Estimates for ideal, clean interfaces

crystal & method & remark & ideal work of separation [J/m2] \\
\hline
film of hexagonal Be(0001) on orthorhombic Sr3As4(010) & surrogate r²SCAN+rVV10 & this method failed a lab check: work of separation & 1.15 \\
film of hexagonal NbN(10-10) on rhombohedral HgIn(11-20) & surrogate r²SCAN+rVV10 & - & 0.95 \\
film of hexagonal Ta4AlC3(0001) on cubic RuAl(111) & surrogate r²SCAN+rVV10 & - & 5.12 \\
film of cubic K2PtCl6(111) on cubic RbBr(100) & surrogate r²SCAN+rVV10 & - & 0.23 \\
film of TiSi2(001) [Cmcm] on cubic RuGe(100) & surrogate r²SCAN+rVV10 & this method failed a lab check: work of separation & 3.17 \\
I-42m Cu2CdSnTe4(101) on I41/amd TbPO4(100) & surrogate r²SCAN+rVV10 & - & 0.39 \\
film of hexagonal Zr5Si3(10-10) on rhombohedral KSmS2(10-14) & surrogate r²SCAN+rVV10 & this method failed a lab check: work of separation & 1.51 \\
film of monoclinic NbTe2(20-1) on B2 TiRe(110) & surrogate r²SCAN+rVV10 & - & 2.16 \\
film of tetragonal TiAl(110) on cubic SrF2(110) & surrogate r²SCAN+rVV10 & this method failed a lab check: work of separation & 0.7 \\
Cmcm FeAl6(001) on P-4m2 CdZnTe2(100) [zincblende (110)] & surrogate r²SCAN+rVV10 & this method failed a lab check: work of separation & 1.09 \\
film of cubic CoSi2(110) on CsCl-type NdHg(111) & surrogate r²SCAN+rVV10 & - & 2.73 \\
film of cubic YPd3(100) on hexagonal K3As(10-11) & surrogate r²SCAN+rVV10 & this method failed a lab check: work of separation & 1.45 \\
film of monoclinic CoGe(100) on cubic V3Si(100) & surrogate r²SCAN+rVV10 & - & 3.95 \\
F-43m TiCoSb(110) on I-42d CuGaSe2(101) & surrogate r²SCAN+rVV10 & - & 1.42 \\
Cu3Au(111) on a Ga2O3(11−20) (corundum structure) substrate & surrogate r²SCAN+rVV10 & this method failed a lab check: a work of adhesion's change between two substrates & 1.17 \\
Ce(111) on a ZrC(110) (rock salt type) substrate & surrogate r²SCAN+rVV10 & this method has passed no lab check, and failed one on pairs that react & 3.72 \\
film of trigonal Ta2C(01-11) on α-V3S(110) & surrogate r²SCAN+rVV10 & - & 3.33 \\
Fm-3m LaH2(110) on P-6m2 TaN(10-11) & surrogate r²SCAN+rVV10 & - & 2.37 \\
film of hexagonal Re(10-11) on fergusonite NdNbO4(010) & surrogate r²SCAN+rVV10 & this method failed a lab check: work of separation & 1.7 \\
I4/mmm OsAl2(001) on Pa-3 ZnSe2(100) & surrogate r²SCAN+rVV10 & - & 1.99 \\
film of hexagonal Ti(0001) on fcc Rh(111) & surrogate r²SCAN+rVV10 & - & 6.28 \\
film of β′-NbRu(110) on monoclinic TaSe3(001) & surrogate r²SCAN+rVV10 & - & 2.24 \\
film of cubic Pd3Sn(100) on trigonal La2O3(0001) & surrogate r²SCAN+rVV10 & this method failed a lab check: work of separation & 1.14 \\
P63/mcm Ti5Si3(10-10) on Fm-3m Rh(100) & surrogate r²SCAN+rVV10 & - & 5.74 \\